Learned estimates of DFT results for real and hypothetical materials (not simulated directly).

When tungsten indium oxide glass (W0.82In0.18O2.73) is calculated with ML-r²SCAN+rVV10 (remark: a learned potential made the glass), the density is 5.62 g/cm³.